Estimates for ideal, clean interfaces

Task: estimate the estimated r2SCAN+rVV10 result for BN(0001) (layered boron nitride type) covered by Pt$_{3}$Sn(111) (remark: this method failed its lab check).
Answer: ideal work of separation (W$_{sep}$) 0.44 J/m2

Task: estimate the estimated r2SCAN+rVV10 result for YScO$_{3}$(110) [Pnma] covered by MoO$_{2}$(010) [P2$_{1}$/c] (remark: this method failed a lab check: work of separation).
Answer: separation work 2.12 J/m2

Task: estimate the estimated r2SCAN+rVV10 result for P41212 SiO2(001) on Fm-3m RbCl(100).
Answer: separation work 0.66 J/m2

Task: estimate the estimated r2SCAN+rVV10 result for Bi$_{2}$Ir$_{2}$O$_{7}$(100) [Fd$\bar{3}$m] covered by Au(100) [Fm$\bar{3}$m].
Answer: separation work 1.15 J/m2

Task: estimate the estimated r2SCAN+rVV10 result for Pnnm RuP2(010) on I4/m CsAgO(101).
Answer: separation work 0.51 J/m2

Q: What does estimated r2SCAN+rVV10 give for rock salt-type HfN(001) covered by Na(110) (remark: this method has passed no lab check, and failed one on pairs that react)?
A: The ideal work of separation (W$_{sep}$) is 0.81 J/m2.

Q: What does estimated r2SCAN+rVV10 give for HgPo(110) [Fm$\bar{3}$m] covered by Tm(10$\bar{1}$1) [P6$_{3}$/mmc]?
A: The separation work is 2.79 J/m2.

Q: What does estimated r2SCAN+rVV10 give for BN(0001) [P6$_{3}$/mmc] covered by V$_{3}$B$_{4}$(110) [Immm] (remark: this method failed a lab check: work of separation)?
A: The separation work is 0.78 J/m2.

Task: estimate the estimated r2SCAN+rVV10 result for RbCaF$_{3}$(100) [Pm$\bar{3}$m] covered by W$_{5}$Si$_{3}$(100) [I4/mcm] (remark: this method failed a lab check: work of separation).
Answer: separation work 0.83 J/m2

Task: estimate the estimated r2SCAN+rVV10 result for pseudobrookite-type Ta$_{3}$N$_{5}$(011) covered by Al(001) (remark: this method failed its lab check).
Answer: ideal work of separation (W$_{sep}$) 1.39 J/m2

Q: What does estimated r2SCAN+rVV10 give for PbTe(100) [Fm$\bar{3}$m] covered by TeO$_{2}$(101) [P4$_{1}$2$_{1}$2]?
A: The separation work is 0.52 J/m2.

Task: estimate the estimated r2SCAN+rVV10 result for NaF(100) [Fm$\bar{3}$m] covered by Mo$_{5}$Si$_{3}$(100) [I4/mcm] (remark: this method failed a lab check: work of separation).
Answer: separation work 0.65 J/m2

Task: estimate the estimated r2SCAN+rVV10 result for Fm-3m Cu(110) on P63/mmc Ru(0001).
Answer: separation work 3.62 J/m2

Task: estimate the estimated r2SCAN+rVV10 result for Rb$_{2}$SnCl$_{6}$(111) [Fm$\bar{3}$m] covered by HfTe$_{2}$(0001) [P$\bar{3}$m1] (remark: this method failed a lab check: work of separation).
Answer: separation work 0.22 J/m2

Task: estimate the estimated r2SCAN+rVV10 result for Sr$_{2}$Ru$_{3}$O$_{10}$(100) [C2/m] covered by Mg(0001) [P6$_{3}$/mmc].
Answer: separation work 3.9 J/m2

Task: estimate the estimated r2SCAN+rVV10 result for Ta$_{5}$B$_{6}$(010) [Cmmm] covered by Hf$_{3}$AlN(001) [Cmcm].
Answer: separation work 4.46 J/m2

Task: estimate the estimated r2SCAN+rVV10 result for UO$_{3}$(100) [Pm$\bar{3}$m] covered by BaTiO$_{3}$(010) [Amm2].
Answer: separation work 1.59 J/m2

Task: estimate the estimated r2SCAN+rVV10 result for Pd$_{2}$B(010) [Pnnm] covered by Tm(0001) [P6$_{3}$/mmc].
Answer: separation work 3.86 J/m2

Q: What does estimated r2SCAN+rVV10 give for Hf$_{5}$Al$_{3}$N(0001) [P6$_{3}$/mcm] covered by MgB$_{2}$(0001) [P6/mmm]?
A: The separation work is 5.83 J/m2.

Q: What does estimated r2SCAN+rVV10 give for Pm-3m PrCd(110) on R-3m Bi(0001)?
A: The separation work is 1.17 J/m2.

Q: What does estimated r2SCAN+rVV10 give for Si-terminated A15-type Mo$_{3}$Si(110) covered by Na(110) (remark: this method has passed no lab check, and failed one on pairs that react)?
A: The ideal work of separation (W$_{sep}$) is 1.45 J/m2.

Q: What does estimated r2SCAN+rVV10 give for TiRe(110) [Pm$\bar{3}$m] covered by ZrN(100) [Fm$\bar{3}$m]?
A: The separation work is 3.44 J/m2.

Q: What does estimated r2SCAN+rVV10 give for HfB$_{2}$(11$\bar{2}$0) [P6/mmm] covered by B$_{13}$C$_{2}$(01$\bar{1}$2) [R$\bar{3}$m]?
A: The separation work is 4.74 J/m2.

Q: What does estimated r2SCAN+rVV10 give for Pm-3m TiTc(100) on Pnma SnSe(100) (remark: this method failed a lab check: work of separation)?
A: The separation work is 2.53 J/m2.

Task: estimate the estimated r2SCAN+rVV10 result for BaZnF$_{4}$(110) [Cmc2$_{1}$] covered by HfIr$_{3}$(110) [Pm$\bar{3}$m] (remark: this method failed a lab check: work of separation).
Answer: separation work 2.14 J/m2

Q: What does estimated r2SCAN+rVV10 give for ScAl$_{3}$(111) [Pm$\bar{3}$m] covered by FeNi$_{3}$(111) [Pm$\bar{3}$m]?
A: The separation work is 3.8 J/m2.

Task: estimate the estimated r2SCAN+rVV10 result for YCo$_{5}$(0001) [P6/mmm] covered by NbSi$_{2}$(0001) [P6$_{2}$22].
Answer: separation work 5.27 J/m2

Task: estimate the estimated r2SCAN+rVV10 result for Pm-3m TiRu(110) on Fm-3m Rb2TeCl6(110) (remark: this method failed a lab check: work of separation).
Answer: separation work 2.11 J/m2

Q: What does estimated r2SCAN+rVV10 give for SiO$_{2}$(001) [P4$_{1}$2$_{1}$2] covered by ScPd$_{3}$(100) [Pm$\bar{3}$m] (remark: this method failed a lab check: work of separation)?
A: The separation work is 2.32 J/m2.

Task: estimate the estimated r2SCAN+rVV10 result for Ag(111) [Fm$\bar{3}$m] covered by HfGe$_{2}$(021) [Cmcm].
Answer: separation work 1.8 J/m2

Q: What does estimated r2SCAN+rVV10 give for TiIr$_{3}$(111) [Pm$\bar{3}$m] covered by MoO$_{2}$(100) [P2$_{1}$/c]?
A: The separation work is 2.84 J/m2.

Q: What does estimated r2SCAN+rVV10 give for Li$_{2}$ZrF$_{6}$(10$\bar{1}$0) [P$\bar{3}$1m] covered by NaI(110) [Fm$\bar{3}$m]?
A: The separation work is 0.23 J/m2.